Machine-learning estimates, not calculations

## Pm-3m ScAl3(100) on Fdd2 Sr3P4(100)
ML-estimated r2SCAN+rVV10 results
remark: this method failed a lab check: work of separation
work of separation (WoS): 1.7 J/m^2